Machine-learning estimates, not calculations

2H-WS2, Mo on W's site next to interstitial Be by estimated HSE06 -> defect-pair binding energy for Mo_W(0) + Be_i(+1) → Mo_W–Be_i(+1) -0.12 eV